Predictions of a model fitted to DFT for materials that may not exist:

crystal & symmetry & functional & static dielectric constant \\
\hline
COSe & P2$_{1}$3 & ML-DFT-r2SCAN & 4.52 \\
GeMoO$_{4}$ & P-1 & ML-r²SCAN+U and HSE06 & 17.1 \\
InGa$_{2}$P$_{3}$ & Cc & ML-r²SCANh & 11.3 \\
TmCuO$_{2}$ & Pmmm & ML-r²SCAN and HSE06 & 11.2 \\
RbB$_{2}$GeO$_{4}$F & I4/mcm & ML-DFT-r2SCAN & 5.66 \\
Mg$_{3}$SiB$_{20}$CO$_{37}$ & R-3m & ML-DFT-r2SCAN & 4.56 \\
ZnCu$_{2}$O$_{3}$ & Cmmm & ML-PBEsol+U & 14.6 \\
Ta$_{4}$Bi$_{3}$SbO$_{4}$F$_{24}$ & P1 & ML-r²SCANh & 16.4 \\
CaBe$_{2}$MoN$_{4}$ & Pmn2$_{1}$ & ML-DFT-r2SCAN & 13.5 \\
Ba4Be4Ge19 & R3c & ML-DFT-r2SCAN & 26.5 \\
Ba7Li7AlGa8As16 & C2221 & ML-r²SCAN and r²SCAN+rVV10 & 18.0 \\
NaAg$_{7}$Ta$_{8}$O$_{24}$ & Pm & ML-DFT-r2SCAN & 103 \\
Ag$_{2}$CdGeO$_{4}$ & Pmn2$_{1}$ & ML-r²SCANh & 9.9 \\
NbNiHO$_{2}$F$_{4}$ & Pnma & ML-DFT-r2SCAN & 7.4 \\
AgPaN$_{2}$ & I-42d & ML-DFT-r2SCAN & 25.7 \\
Sr$_{6}$LaLu(BO$_{3}$)$_{6}$ & R-3 & ML-DFT-r2SCAN & 12.2 \\
In$_{2}$AlSbP$_{3}$Br$_{3}$ & Cmc2$_{1}$ & ML-HSEsol & 10.3 \\
BaMg$_{2}$MnTe$_{4}$ & Cmcm & ML-r²SCAN and r²SCAN+rVV10 & 17.1 \\
Gd$_{2}$MnSbO$_{7}$ & Imma & ML-r²SCAN+U and HSE06 & 18.7 \\
SrMgO2 & P63mc & ML-r²SCAN and HSE06 & 9.3 \\
Cr$_{2}$TcO$_{6}$ & P4$_{2}$/mnm & ML-r²SCAN+U and HSE06 & 17.0 \\
Na$_{3}$B$_{3}$O$_{4}$(OH)$_{4}$ & Cc & ML-DFT-r2SCAN & 6.09 \\
BaZrSe$_{3}$ & Pnma & ML-r²SCAN and HSE06 & 43.2 \\
Mg$_{6}$AlGa$_{7}$Sb$_{9}$As$_{3}$ & Cmc2$_{1}$ & ML-r²SCAN and HSE06 & 13.3 \\